Note: every value here is a machine-learned estimate of the named method's result; none was calculated or measured. Some random noise has been added.

The predicted binding energy (positive if they attract) (between neutral defects) for the In-Mn pair (InMg–MnMg) in B1 MgO, using ML-HSE06, is 1.5 eV.
Checked the ML-HSE06 binding energy Eb for neutral defects (> 0 is attractive) for a P atom occupying a N lattice site paired with a Cd atom occupying a Si lattice site in beta-silicon nitride and got 2.0 eV.
The ML-HSE06 E_bind (neutral defects, energy released on pairing) for Se_As–Bi_As in cubic BAs is 0.41 eV.
Note that the ML-HSE06 binding energy (isolated defects minus complex) for neutral defects for Pt on Zr's site next to interstitial Sc in ZrSiO4 (I41/amd) is about 8.33 eV.
For the E_bind (positive means attraction) for neutral defects of a cobalt–arsenic defect pair (Co_{i}–As_{O}) in cassiterite (stannic oxide), ML-HSE06 yields 1.8 eV.
The ML-HSE06 Eb for neutral pair from neutral constituents (positive if bound) for the (Mo_{i} + As_{B}) complex in h-BN is about 2.3 eV.
Q: What is the ML-HSE06 binding energy (positive if they attract) (between neutral defects) for a vacancy of Zn next to Al on Zn's site in zinc-blende ZnS (F-43m)? A: about 3.42 eV.
If you need the binding energy E_b (neutral defects, > 0 is attractive) for Nb at an interstitial site paired with substitutional Ge on the Si site (Nbᵢ–Ge_Si) in zinc-blende carborundum, ML-HSE06 gives 0.9 eV.
[ML-HSE06] The pair binding energy (neutral defects, > 0 is attractive) for a pair made of a Br dopant on a S site and Li in an interstitial position in molybdenite (molybdenum(IV) sulfide) (P6<sub>3</sub>/mmc, No. 194) is 0.2 eV.
Evaluating the pair binding energy (neutral pair from neutral constituents, positive = bound) for the Al–O complex (Al_Zr–O_i) in monoclinic ZrO2 (P2_1/c, monoclinic) with ML-HSE06 gives 0.67 eV.
In ML-HSE06, the E_bind for neutral pair from neutral constituents (positive if bound) associated with the P_Al–V_La pair in rhombohedral LaAlO3 is 5.39 eV.
Question: For B at the Zn position neighboring Br at the Se position in zinc-blende ZnSe (F$\bar{4}$3m, no. 216), what is the binding energy (positive if they attract) (between neutral defects) in ML-HSE06? Answer: about 0.93 eV.
If you need the complex binding energy (neutral defects, isolated defects minus complex) for Sb on As's site next to interstitial Cu in cubic BAs (F-43m), ML-HSE06 gives about 0.6 eV.
